A machine-learned model estimated all of the following values to approximate the stated functional; they are not calculations or measurements. Some random noise has been added.

ML-r2SCAN | Au(001) on TiSi(110) (FeB structure) with 7.2 O atoms per square nanometre where the two meet (remark: not checked against measurements) | work of separation | 1.3 J/m2
For Rh(001) deposited over Cl at a dose of 4.9e14 cm^-2 on lithium niobate-type LiNbO3(11-20) (remark: not checked against measurements), the ML-r2SCAN relaxed separation work (lower of the values for leaving the impurity on the film or on the substrate) is 0.16 J/m².
The ML-HSE06 value of the association energy (energy released on pairing, with all species neutral) for bulk 2H-WSe2 containing Bi on the Se sublattice and Ba substituting for W as nearest neighbours is about 0.93 eV.
Result for the nearest-neighbour configuration of the H-on-Si substitution and N at an interstitial site in SiGe, ordered as zinc blende (the real alloy is random), ML-HSE06 level, defect-pair binding energy (all species neutral, positive for attraction): 2.2 eV.
Turning to a layer of Ag(111) on a substrate of tetragonal zirconia-type HfO2(101) with 2.2 atoms/nm² of B sandwiched between them (remark: this method failed a lab check: a work of adhesion's change between two substrates), the ML-r2SCAN+rVV10 relaxed adhesion energy (work per area to split the interface, minimized over which surface keeps the impurity) amounts to 0.86 J/m2.
For Sr occupying one Zr site adjacent to an interstitial Pd atom in HfZrO4, the ML-HSE06 pair binding energy (neutral charge states, negative if unbound) is 5.27 eV.
Within ML-HSE06, the total binding energy (energy released on assembling the neutral cluster from isolated neutral defects) for a vacancy with two S and one Bi on neighbouring lattice sites in Si (Fd-3m) comes to about 7.6 eV.
[ML-HSE06] The pair stabilization energy (energy saved by combining two neutral defects into a neutral complex) for Ru substituting for Ge immediately neighbouring the Au-on-Si substitution in SiGe, ordered as zinc blende (the real alloy is random) is 0.2 eV.
Checked the ML-HSE06 pair binding energy for a complex of Zr at a site normally held by W and the V_Se defect at nearest-neighbour separation in WSe2 (P63/mmc) (remark: all defects neutral) and got 0.5 eV.
The pair binding energy (energy of the isolated neutral defects minus that of the neutral pair) obtained with ML-HSE06 for Ru at an interstitial site and F on the Si sublattice on neighbouring sites in SiGe is 2.35 eV.
For a complex of one vacancy and one As and two B on adjoining lattice sites in silicon, the total complex binding energy (summed formation energies of the neutral constituents minus that of the neutral cluster) expected from ML-HSE06 is about 2.7 eV.
Going by ML-HSE06, the complex binding energy (sum of the two neutral formation energies minus that of the neutral pair) for a complex of an interstitial Al atom and the P_Ge substitutional defect at nearest-neighbour separation in SiGe should be 0.6 eV.
The value we adopt for the ML-r2SCAN work of separation after relaxation of Pb(001) in contact with Ta-ended TaB2(0001) (aluminium diboride structure) across an interface containing N impurities at 9.1e14 cm⁻² (remark: not checked against measurements) is about 0.70 J/m².
Turning to the nearest-neighbour pair of Ga on a host lattice site and Sn on the Ge sublattice in germanium, the ML-HSE06 binding energy (neutral pair relative to its separate neutral parts, positive if bound) amounts to 0.2 eV.
